Surrogate-model predictions

## h-boron nitride [P63/mmc], Nb_B–Cr_i complex
ML-estimated DFT-HSE06 results
binding energy (positive if they attract) (Fermi level at the conduction band's bottom): 2.8 eV